| Formula | Space group | Method | Shear elastic modulus [GPa] |
|---|---|---|---|
| CdZn4Te5 | I-4m2 | ML-r2SCAN+rVV10 | 21.9 |
| CeLu6Te2S8 | C2/m | ML-r2SCAN+rVV10 | 34.2 |